BaIrPtGa2 (space group P4/nmm) by ML-r2SCAN meta-GGA -> Young's modulus 90 GPa
Y3TlB (space group Pm-3m) by ML-r2SCAN+rVV10 -> Young's modulus 110 GPa
Be2Hg3P6S4 (space group P-3) by ML-r2SCAN+rVV10 -> Young's modulus 65 GPa
C2H10P2N2O4 (space group C2/c) by ML-r2SCAN+rVV10 -> Young's modulus 21.4 GPa
YZr3O4 (space group P6_3/mmc) by ML-GGA-PBEsol -> Young's modulus 286 GPa
SiScS3 (space group R-3) by ML-r2SCAN meta-GGA -> Young's modulus 47.2 GPa
BaCu2(VO4)2 (space group P-1) by ML-r2SCAN meta-GGA -> Young's modulus 89 GPa
Pt2AlB6 (space group P6/mmm) by ML-r2SCAN meta-GGA -> Young's modulus 262 GPa
Zr6Ni2MoN (space group P4/mmm) by ML-r2SCAN+rVV10 -> Young's modulus 160 GPa
Y3TaGe5RuWAu4 (space group F-43m) by ML-r2SCAN meta-GGA -> Young's modulus 102 GPa
Li6MgB2Rh6 (space group P3m1) by ML-r2SCAN meta-GGA -> Young's modulus 124 GPa
Lu2Bi4O8Te (space group P4/mmm) by ML-r2SCAN meta-GGA -> Young's modulus 98 GPa
Mn3RuSb4 (space group P-3m1) by ML-r2SCAN+rVV10 -> Young's modulus 115 GPa
LaCoO4 (space group Pmmm) by ML-r2SCAN+U -> Young's modulus 108 GPa
La2Sr5Y5 (space group C2/m) by ML-r2SCAN meta-GGA -> Young's modulus 31.1 GPa
KAgTiF6 (space group P-31c) by ML-r2SCAN+rVV10 -> Young's modulus 27.3 GPa